Surrogate-model predictions

2H-WSe₂, (Al(W) + Mg(W)) complex by estimated HSE06 -> binding energy of the complex (> 0 is attractive) for Al(W)⁻² + Mg(W)⁻¹ → (Al(W)-Mg(W))⁻³ 0.16 eV
wurtzite ZnO (space group P63mc), Al on Zn's site next to Si on O's site by estimated HSE06 -> binding energy of the complex (> 0 is attractive) for neutral pair from neutral constituents -0.08 eV
zinc blende SiC, (I(C) + P(Si)) complex by ML-predicted HSE06 -> binding energy of the complex (> 0 is attractive) for I(C)⁺³ + P(Si)⁺¹ → (I(C)-P(Si))⁺⁴ -1.79 eV
MgO (space group Fm3̄m), (N(O) + Cᵢ) complex by estimated HSE06 -> binding energy of the complex (> 0 is attractive) for N(O)⁰ + Cᵢ⁺³ → (N(O)-Cᵢ)⁺³ 3.53 eV
A-La₂O₃, (Sb(La) + Oᵢ) complex by ML-predicted HSE06 -> binding energy of the complex (> 0 is attractive) for Sb(La)⁺² + Oᵢ⁰ → (Sb(La)-Oᵢ)⁺² 0.03 eV
ZB InP, (As(In) + Crᵢ) complex by ML-estimated HSE06 -> binding energy of the complex (> 0 is attractive) for As(In)⁺¹ + Crᵢ⁺¹ → (As(In)-Crᵢ)⁺² 0.46 eV
zinc blende GaAs, (Mg(Ga) + Nb(Ga)) complex by surrogate HSE06 -> binding energy of the complex (> 0 is attractive) for Mg(Ga)⁻¹ + Nb(Ga)⁺² → (Mg(Ga)-Nb(Ga))⁺¹ 0.56 eV
cassiterite (SnO₂), (Nb(Sn) + Nb(Sn)) complex by ML-estimated HSE06 -> binding energy of the complex (> 0 is attractive) for p-type limit, E_F = E_v -0.18 eV
α-quartz SiO₂ (space group P3₂21), (Fe(Si) + Ga(Si)) complex by ML-HSE06 -> binding energy of the complex (> 0 is attractive) for neutral pair from neutral constituents 1.02 eV
monoclinic HfO₂ (space group P2₁/c), (Cuᵢ + Nᵢ) complex by ML-estimated HSE06 -> binding energy of the complex (> 0 is attractive) for Cuᵢ⁺² + Nᵢ⁺² → (Cuᵢ-Nᵢ)⁺⁴ -0.54 eV
β-Si₃N₄, (O(N) + Cᵢ) complex by estimated HSE06 -> binding energy of the complex (> 0 is attractive) for neutral pair from neutral constituents 2.88 eV
β-Ga2O3 (space group C2/m), interstitial Li next to interstitial vanadium (V, which isn't a vacancy) by surrogate HSE06 -> binding energy of the complex (> 0 is attractive) for Liᵢ⁺¹ + vanadiumᵢ⁰ → (Liᵢ-vanadiumᵢ)⁺¹ 0.26 eV